Estimates for ideal, clean interfaces

orthorhombic Ni$_2$Ge(100) deposited on cubic Ir$_3$Ge$_7$(110); ML-r²SCAN+rVV10; work of separation 2.34 J/m²
P63/mmc Ti2GaC(0001) on I-42d CaGeN2(101); ML-r²SCAN+rVV10 (remark: this method failed a lab check: work of separation); work of separation 2.93 J/m²